Machine-learning estimates, not calculations

ML-HSE06 gives a boron–scandium defect pair (B_Hf–Sc_Hf) in m-hafnium oxide a binding energy (positive if they attract) (B_Hf(+1) + Sc_Hf(-1) → B_Hf–Sc_Hf(0)) of 1.04 eV. ML-HSE06 gives Y on Zr's site next to interstitial Zr in HfZrO4 in Pc (an ordered alloy) a binding energy (positive if they attract) (between neutral defects) of 4.27 eV. ML-HSE06 predicts that a beryllium–tellurium defect pair (Be_C–Te_C) in diamond (carbon) has a binding energy (positive if they attract) (Be_C(-1) + Te_C(+2) → Be_C–Te_C(+1)) of 4.53 eV. ML-estimated HSE06 predicts that a cobalt–lithium defect pair (Co_i–Li_i) in rutile tin dioxide has a binding energy (positive if they attract) (Co_i(+2) + Li_i(+1) → Co_i–Li_i(+3)) of -0.62 eV. ML-estimated HSE06 predicts that a vacancy–lithium defect pair (Vac_Ga–Li_i) in CuAu-type In0.5Ga0.5As (modeled as an ordered alloy) has a binding energy (positive if they attract) (between neutral defects) of 1.26 eV. ML-estimated HSE06 gives a cadmium–zinc defect pair (Cd_Hf–Zn_Si) in hafnium silicate in I4_1/amd a binding energy (positive if they attract) (Cd_Hf(-1) + Zn_Si(0) → Cd_Hf–Zn_Si(-1)) of 0.75 eV. ML-estimated HSE06 predicts that a gallium–lanthanum defect pair (Ga_Al–La_Al) in corundum (alumina) has a binding energy (positive if they attract) (Ga_Al(0) + La_Al(+1) → Ga_Al–La_Al(+1)) of 0.19 eV. ML-HSE06 predicts that a fluorine–silicon defect pair (F_O–Si_i) in alpha-quartz silica has a binding energy (positive if they attract) (F_O(+1) + Si_i(0) → F_O–Si_i(+1)) of 3.59 eV. surrogate HSE06 gives Fe on In's site next to Ga on In's site in bixbyite In2O3 in Ia-3 a binding energy (positive if they attract) (Fe_In(+1) + Ga_In(0) → Fe_In–Ga_In(+1)) of 0.07 eV. surrogate HSE06 gives a lithium–sodium defect pair (Li_Ga–Na_Ga) in zincblende gallium arsenide in F-43m a binding energy (positive if they attract) (Li_Ga(-1) + Na_Ga(-1) → Li_Ga–Na_Ga(-2)) of 0.36 eV. ML-estimated HSE06 gives a titanium–tungsten defect pair (Ti_Zr–W_Zr) in monoclinic zirconia in P2_1/c a binding energy (positive if they attract) (Ti_Zr(0) + W_Zr(+1) → Ti_Zr–W_Zr(+1)) of 0.14 eV. ML-predicted HSE06 gives a vacancy–copper defect pair (Vac_Zn–Cu_i) in zincblende zinc sulfide in F-43m a binding energy (positive if they attract) (between neutral defects) of 4.3 eV.